Estimates from a network trained on simulations for real and hypothetical materials:

| compound | symmetry | theory | C33 [GPa] |
|---|---|---|---|
| OCrF6 | R-3 | ML-r2SCAN+U | 46 |
| Ir$_9$Ni$_2$Co$_7$Ta$_8$ | I4$_1$md, #109 | ML-r2SCAN | 403 |
| Cu$_2$Fe$_3$VAs$_6$O$_{24}$ | P1, #1 | ML-r2SCAN+U | 168 |
| TaSc$_2$Si$_3$Ge$_2$ | P4/mmm, #123 | ML-r2SCAN | 196 |
| In$_3$Zr$_4$Pd$_2$ | C2/m, #12 | ML-r2SCAN | 169 |
| Ta$_2$GaO$_7$ | P2$_1$, #4 | ML-r2SCAN+U | 233 |
| MgLaBa$_2$ | R$\bar{3}$, #148 | ML-r2SCAN | 27 |
| HfIrBGa | P4/nmm | ML-r2SCAN | 277 |